# Surrogate-model predictions for possibly hypothetical materials (not calculations)

[ML-PBEsol with spin–orbit coupling] Au₂In₃ (P3̄m1): resistivity ρ at 300 K = 14 μΩ·cm